Estimates for ideal, clean interfaces

crystal  functional  remark  result
Im-3m Nb(110) on R-3m Ba2NF(10-14)  surrogate r²SCAN+rVV10  this method failed a lab check: work of separation  work of separation per unit area 1.6 J/m2
Fm-3m Th(100) on Pnma SrIn2O4(001)  surrogate r²SCAN+rVV10  this method failed a lab check: work of separation  work of separation per unit area 3.2 J/m2
Cu2SnTe3(121) (Imm2)/germanium telluride (11-20) (R3m) junction  surrogate r²SCAN+rVV10  this method failed a lab check: work of separation  work of separation per unit area 0.5 J/m2
barium orthoplumbate (001) (I4/mmm)/NbRuSb(110) (F-43m) junction  surrogate r²SCAN+rVV10  -  work of separation per unit area 2.5 J/m2
FeAl6(111) (Cmcm)/tungsten(110) (Im-3m) junction  surrogate r²SCAN+rVV10  -  work of separation per unit area 4.1 J/m2
Pbcn AlTaO4(010) on P42/mnm NiF2(110)  surrogate r²SCAN+rVV10  -  work of separation per unit area 0.7 J/m2
vanadium(110) (Im-3m)/calcium sulfate (001) (Cmcm) junction  surrogate r²SCAN+rVV10  this method failed a lab check: work of separation  work of separation per unit area 0.7 J/m2
Ba2NF(10-14) (R-3m)/lithium bromide (100) (Fm-3m) junction  surrogate r²SCAN+rVV10  -  work of separation per unit area 0.4 J/m2
tungsten(111) (Pm-3n)/cesium oxide (0001) (R-3m) junction  surrogate r²SCAN+rVV10  this method failed a lab check: work of separation  work of separation per unit area 1.3 J/m2
sodium sulfide (111) (Fm-3m)/Ga3PO7(11-20) (R3m) junction  surrogate r²SCAN+rVV10  -  work of separation per unit area 1.3 J/m2
dirhodium phosphide (111) (Fm-3m)/zinc sulfide (111)B (F-43m) junction  surrogate r²SCAN+rVV10  this method failed a lab check: work of separation  work of separation per unit area 1.7 J/m2
Mo(110) on YVO4(110) (zircon structure)  surrogate r²SCAN+rVV10  this method failed a lab check: a work of adhesion's change between two substrates  interface separation energy 1.7 J/m2